Within ML-r2SCAN with HSE06 band edges, the V_Cs defect in orthorhombic CsMgScS3 (space group Cmcm, no. 63) (remark: further charges may be stable) is found to have a transition level ε(0/−1) measured from the VBM of 0.51 eV.
Within ML-HSE, the N_S defect in orthorhombic ordered CdSe0.25S0.75 (space group Pmn2_1, no. 31) (remark: further charges may be stable) is found to have a transition level ε(0/−1) measured from the VBM of 0.52 eV.
Within ML-r2SCAN with HSE06 band edges, the Ti_Ga defect in cubic ordered GaAs0.25P0.75 (space group P-43m, no. 215) (remark: further charges may be stable) is found to have a transition level ε(0/−1) measured from the VBM of 1.59 eV.
The Mn_Ni defect in hexagonal nickel sulphide (space group P6_3mc, no. 186) was studied in ML-HSE (remark: further charges may be stable), where its transition level ε(0/−1) measured from the VBM equals 1.46 eV.
The Si_B defect in rhombohedral Ba7Zr(BO3)6 (space group R-3, no. 148) was studied in ML-r2SCAN with HSE06 band edges (remark: further charges may be stable), where its transition level ε(0/−1) measured from the VBM equals 4.41 eV.
H vacancy in CH5N7O3 (space group C2/c) was studied in ML-HSE (remark: further charges may be stable), where its transition level ε(0/−1) measured from the VBM equals 2.54 eV.
The Nd_Mo defect in hexagonal molybdenum(IV) telluride (space group P6_3/mmc, no. 194) was studied in ML-HSE (remark: further charges may be stable; 4f levels left out), where its transition level ε(0/−1) measured from the VBM equals 0.42 eV.
N on Te's site in Zn3TeSe2 (space group Cc) was studied in ML-HSE (remark: further charges may be stable), where its transition level ε(0/−1) measured from the VBM equals 0.03 eV.
Sn on Bi's site in CsBi (space group P21/c) was studied in ML-DD-RSH-CAM (remark: further charges may be stable), where its transition level ε(0/−1) measured from the VBM equals 0.88 eV.
Within ML-HSE, Au on O's site in Ag2VO2(AsO4) (space group P-1) (remark: further charges may be stable) is found to have a transition level ε(0/−1) measured from the VBM of 1.87 eV.
The V_Mg defect in trigonal Sr3MgSb2O9 (space group P3, no. 143) was studied in ML-r2SCAN with HSE06 band edges (remark: further charges may be stable), where its transition level ε(0/−1) measured from the VBM equals 1.19 eV.
Within ML-r2SCAN+rVV10 with HSE06 band edges, the V_Sn defect in tetragonal K4PbSnGe2 (space group I-4, no. 82) (remark: further charges may be stable) is found to have a transition level ε(0/−1) measured from the VBM of 0.87 eV.
The Mg_Sr defect in orthorhombic strontium pyrotantalate (space group Imma, no. 74) was studied in ML-DD-RSH-CAM (remark: further charges may be stable), where its transition level ε(0/−1) measured from the VBM equals 5.54 eV.
Within ML-HSE, N on O's site in AlAsO4 (space group P3121) (remark: further charges may be stable) is found to have a transition level ε(0/−1) measured from the VBM of 3.66 eV.
Within ML-HSE, the H_i defect in monoclinic potassium hexaiodotellurate(IV) (space group P2_1/c, no. 14) (remark: further charges may be stable) is found to have a transition level ε(0/−1) measured from the VBM of 1.47 eV.
The Cl_S defect in monoclinic BaSn2S3 (space group Pm, no. 6) was studied in ML-r2SCAN+rVV10 with HSE06 band edges (remark: further charges may be stable), where its transition level ε(0/−1) measured from the VBM equals 1.28 eV.